Estimates, from a fitted model

Each compound, then its ML-estimated lattice constant c [nm]
ErZrC (P4/nmm, #129) | 1.004
R-3 CsBiSe3 | 1.421
Ce3HfAs5 (P6_3/mcm, #193) | 0.662
Tm5Os3 (I4/mcm, #140) | 0.950
I-4 Cu2Zn0.4Mg0.6SnS4 | 1.115
Pr2Mn2Cl (P6_3/mmc, #194) | 1.123
Na2TcF6 (P-3m1, #164) | 0.616
R3 InSe2SbO6 | 1.367
ScTaZn2O6 (R3, #146) | 1.441
Cs2BaCu2S4 (P4_2/mcm, #132) | 1.389
YbFe3C3 (P6_3/mmc, #194) | 0.709
TbCoGa4Ge2 (R-3m, #166) | 1.983